- PrMoO4I in P-1, (001) surface, from the bulk band edges: ML-HSE06 (remark: 4f levels left out) electron affinity χ 4.95 eV
- Al2Ag4Ca3 in Amm2: ML-r²SCAN elastic constant C11 77 GPa
- Mo3Ge(110) grown on AlInAs2(100) [zincblende (110)]: ML-r2SCAN+rVV10 d_min (film–substrate) 2.49 Å
- Rb2Pd3O4 in Immm: ML-r2SCAN with spin–orbit coupling conduction band spin-splitting energy 0.0 meV